Machine-learning estimates, not calculations

[ML-predicted r2SCAN] rhombohedral LiTaO3, N_i^+1: migration barrier = 1.28 eV